At the ML-r²SCAN with HSE06 band edges level, europium disilicide on top of α-Ga<sub>2</sub>O<sub>3</sub> (0001) (remark: this method failed a lab check) shows a hole Schottky barrier of 4.6 eV. According to ML-r²SCAN with HSE06 band edges, ZrNi on top of zinc telluride (001) (remark: this method failed a lab check) has a hole Schottky barrier of 0.8 eV.